Surrogate-model predictions

At the estimated r²SCAN+rVV10 level, a L12 NbIr3 (110)/cubic ZnSe (110) stack (remark: this method failed a lab check: work of separation) shows a work of interfacial separation of 2.42 J m-2. At the estimated r²SCAN+rVV10 level, Pm-3m BaSnO3(110) on P2/c MgWO4(110) shows a work of interfacial separation of 1.41 J m-2. According to estimated r²SCAN+rVV10, I4/m Ti4O5(101) on I4/mmm In(101) has a work of interfacial separation of 2.25 J m-2. At the estimated r²SCAN+rVV10 level, a rock-salt HoAs (100)/trigonal ZrTe2 (0001) stack shows a work of interfacial separation of 0.51 J m-2. At the estimated r²SCAN+rVV10 level, P-43n Ag3PO4(110) on Fd-3m MgAl2O4(110) shows a work of interfacial separation of 1.22 J m-2. According to estimated r²SCAN+rVV10, Pm-3m TmIn3(110) on P63/mmc VP(10-10) has a work of interfacial separation of 1.91 J m-2. According to estimated r²SCAN+rVV10, a hexagonal Ti (0001)/tetragonal NiF2 (101) stack (remark: this method failed a lab check: work of separation) has a work of interfacial separation of 1.91 J m-2. According to estimated r²SCAN+rVV10, a kagome CoSn (20-21)/C15 ZrW2 (111) stack has a work of interfacial separation of 4.21 J m-2. At the estimated r²SCAN+rVV10 level, an orthorhombic PtGe2 (010)/perovskite Ti3AlC (110) stack shows a work of interfacial separation of 4 J m-2. At the estimated r²SCAN+rVV10 level, P4/mbm Mo3B2(110) on P-3m1 SrMg2Sb2(0001) (remark: this method failed a lab check: work of separation) shows a work of interfacial separation of 1.89 J m-2. According to estimated r²SCAN+rVV10, a 1T-PdTe2 (0001)/cubic InP (111)A stack (remark: this method failed a lab check: work of separation) has a work of interfacial separation of 0.86 J m-2. According to estimated r²SCAN+rVV10, a tetragonal PbClF (001)/cubic SrO (100) stack has a work of interfacial separation of 0.34 J m-2. According to estimated r²SCAN+rVV10, a kagome CoSn (10-10)/hexagonal ZrNi3 (10-10) stack has a work of interfacial separation of 4.07 J m-2. At the estimated r²SCAN+rVV10 level, an orthorhombic PtF4 (010)/tetragonal BaTiO3 (100) stack shows a work of interfacial separation of 1.52 J m-2. At the estimated r²SCAN+rVV10 level, a hexagonal MoS2 (0001)/monoclinic YNbO4 (010) stack shows a work of interfacial separation of 0.28 J m-2. At the estimated r²SCAN+rVV10 level, a pyrite-type PtAs2 (110)/cubic CdSe (110) stack shows a work of interfacial separation of 1.02 J m-2.